Rough figures, taken from calculations and perturbed at random

Q: What does approximate HSE06 give for the O monovacancy immediately neighbouring substitutional W on the Hf site in monoclinic HfO2 [P21/c]?
A: The binding energy (positive if they attract) (W_Hf(-1) + v_O(-1) → W_Hf–v_O(-2)) is 1.87 eV.

Q: What does approximate HSE06 give for the nearest-neighbour configuration of one Cl atom in place of a host C atom and one B atom in place of a host C atom in 4H-SiC [P63mc]?
A: The fixed-charge binding energy (q = +2) is 1.4 eV.

Q: What does approximate HSE06 give for the nearest-neighbour configuration of one F atom in an interstitial position and Zn at a site normally held by Si in diamond cubic Si [Fd-3m]?
A: The binding energy evaluated at the valence band's top is 1.07 eV.

Task: estimate the approximate HSE06 result for interstitial P atoms with charge +3 in rutile GeO2.
Answer: diffusion barrier (in all three dimensions) 3.13 eV

Task: estimate the approximate HSE06 result for a complex of a N_O substitution and substitutional N on the O sublattice in Hf0.5Zr0.5O2 in hafnia's polar orthorhombic form, with Hf and Zr in alternate (001) planes.
Answer: transition level above valence band (+1/-2) 3.13 eV

Task: estimate the approximate HSE06 result for the first-neighbour pair formed by Mg substituting for Cu and the O vacancy in cuprite Cu2O (remark: Mg_Cu–v_O(0) has rearranged away from the named sites).
Answer: binding energy with pair and constituents neutral 0.49 eV

Task: estimate the approximate HSE06 result for a complex of substitutional Mo on the In sublattice and the In vacancy in bixbyite In2O3 (remark: at or just beyond a band edge in HSE06).
Answer: location of ε(0/-1) above the valence band edge 2.1 eV

Task: estimate the approximate HSE06 result for Ge on Al's site next to interstitial N in wurtzite AlN.
Answer: pair binding energy (Ge_Al(-1) + N_i(-1) → Ge_Al–N_i(-2)) 1.17 eV

Q: What does approximate HSE06 give for the interstitial Al atom [+3] in β-Ga2O3?
A: The long-range migration barrier (along [0 0 1]) is 0.91 eV.

Q: What does approximate HSE06 give for the Zr-on-Si substitution next to substitutional C on the O site in alpha-quartz SiO2 (remark: C_O–Zr_Si(-2) has rearranged away from the named sites)?
A: The binding energy (Fermi level at the conduction band's bottom) is 1.15 eV.

Q: What does approximate r2SCAN give for interstitial C diffusion in BN [P63/mmc] (hexagonal, charge 0, unpaired electrons: 2)?
A: The diffusion barrier (within the (0 0 1) plane) is 0.19 eV.

Task: estimate the approximate HSE06 result for Mn on Ga's site next to interstitial F in wurtzite GaN [P63mc] (remark: Mn_Ga–F_i can rearrange into a lower defect).
Answer: +2/+1 thermodynamic level (from VBM) -0.43 eV

Task: estimate the approximate HSE06 result for chlorine migration by the interstitial mechanism in TiO2 [I41/amd] (anatase, charge -1).
Answer: migration barrier (within the (0 0 1) plane) 0.12 eV

Task: estimate the approximate HSE06 result for a complex of beryllium in place of one indium atom and carbon replacing a phosphorus atom in zinc-blende InP.
Answer: pair binding energy (Be_In(-1) + C_P(-1) → Be_In–C_P(-2)) -0.97 eV

Task: estimate the approximate r2SCAN result for P(i) in the -1 charge state in Si3N4 [P63/m] (β-phase).
Answer: hopping barrier for long-range diffusion (along [0 0 1]) 0.41 eV

Q: What does approximate HSE06 give for As on Ga's site next to Cu on Ga's site in zinc-blende GaAs [F-43m]?
A: The energy released by the reaction As_Ga(+1) + Cu_Ga(-2) → As_Ga–Cu_Ga(-1) is 0.7 eV.

Q: What does approximate HSE06 give for a complex of substitutional N on the C sublattice and N substituting for C in cubic diamond (C)?
A: The binding energy (positive if they attract) (Fermi level at mid-gap) is 2.45 eV.

Task: estimate the approximate HSE06 result for the La_Zr-V_O pair in zircon-type ZrSiO4.
Answer: binding energy (positive if they attract) (La_Zr(0) + v_O(+2) → La_Zr–v_O(+2)) 0.72 eV

Q: What does approximate HSE06 give for F on S's site next to Ta on Mo's site in bulk 2H-MoS2?
A: The pair binding energy at total charge 0 is 0.48 eV.

Task: estimate the approximate HSE06 result for the Hf_Al-H_i pair in α-Al2O3.
Answer: binding energy with pair and constituents neutral 4.07 eV

Q: What does approximate HSE06 give for a H_i interstitial in Si2N2O [Cmc21]?
A: The position of the +1/-1 level above the VBM is 3.73 eV.

Task: estimate the approximate HSE06 result for the V_Te defect and a vacant Zn site side by side in zinc-blende ZnTe.
Answer: thermodynamic 0/-2 level above the valence band 2.02 eV